Rough figures, taken from calculations and perturbed at random.

As for Ga on Ge's site next to interstitial F in diamond-cubic Ge (Fd-3m), the binding energy (positive if they attract) (Ga_Ge(-1) + F_i(+1) → Ga_Ge–F_i(0)) with approximate DFT-HSE06 comes out at about 0.82 eV.
The vacancy formation energy for Ni migration by the vacancy mechanism in Ta (Im-3m, bcc, on Ta's site, paired with a vacancy of Ta), according to approximate DFT-r2SCAN, is about 2.88 eV.
The approximate DFT-HSE06 value of the binding energy (positive if they attract) (between neutral defects) for hydrogen at an interstitial site neighboring a nitrogen-for-oxygen substitution (H_i–N_O) in hexagonal GeO2 is about 4.61 eV.
In the approximate DFT-r2SCAN description of O in place of As at the interface of Al0.25Ga0.75As on GaAs(001) (1.56×10¹⁴ per cm²), the energy relative to the main interface site (in place of As, in the interior of Al0.25Ga0.75As) is -0.02 eV.
According to approximate DFT-HSE06, the migration barrier (within the (0 0 1) plane) for Sn_i diffusion in 4H-SiC (net charge 0) (remark: r2SCAN's barrier changed by +0.55 eV from the smaller supercell to the larger, so it may not be converged in the cell's size) equals about 3.22 eV.
Approximate DFT-HSE06 predicts the migration barrier (in all three dimensions) for Hf_i diffusion in zinc-blende GaP (net charge +4) to be 2.37 eV.
In the case of S in place of Ge or Si at the interface of Si0.75Ge0.25 on Si(001) (1.69×10¹⁴ per cm²) (remark: the alloy is an ordered stand-in), the segregation energy (from the interior of Si0.75Ge0.25) from approximate DFT-HSE06 is -0.02 eV.
If you need the free energy of segregation to grain boundaries for Tl solute in Ni at 500 K, approximate DFT-r2SCAN gives -0.83 eV.
The approximate DFT-r2SCAN prediction for the segregation energy at the deepest site of Ni in Ir at 850 K is about -0.33 eV.
With the approximate DFT-r2SCAN functional, the unrelaxed work of separation for a crystalline HfNbN2/a-ZrO2 gate stack, with 4.5 interfacial O atoms per nm² (remark: a learned potential made the glass) works out to 5.80 J/m².
System: Ru(11-20)/ML GaSe (remark: the sheet didn't stay whole); functional: approximate r²SCAN+rVV10; unrelaxed work of separation: 1.2 J/m².
With the approximate DFT-HSE06 functional, the binding energy (positive if they attract) (Ta_Hf(0) + v_O(0) → Ta_Hf–v_O(0)) for Ta on Hf's site next to a vacancy of O in HfZrO4 (Pc, an ordered alloy) works out to 1.0 eV.
Checked the approximate r²SCAN+rVV10 work of separation for rhombohedral CsICl2(0001) on top of hexagonal MoSe2(0001) and got 0.18 J/m².
The approximate PBE0 functional places the transition level above valence band (+6/+5) for N on O's site next to Zr on La's site in hexagonal La2O3 (P-3m1) (remark: the host may rearrange around N_O–Zr_La(+6); N_O–Zr_La(+6) may not be converged; the host may rearrange around N_O–Zr_La(+5); N_O–Zr_La(+5) may not be converged) at about 2.0 eV.
